A fitted model's guesses for materials that may not exist:

an ML model of the study of adsorption in HSE06 (starting from r2SCAN's structures) predicts that the GdO6SbTi(2-1-12) surface (space group P312) has an adsorption energy of H2O by HSE06 of -1.10 eV.
ML-r2SCAN gives Au2PdSc4Si (space group Amm2) a bulk modulus of 107 GPa.
ML-r2SCAN+rVV10 gives O8STe3 (space group P-1) (remark: without LO-TO splitting) a highest zone-center phonon frequency of 1094 cm⁻¹.
ML-r2SCAN gives Cr3Ga2Gd5O15 (space group Pnma) a formation energy of -3.08 eV per atom.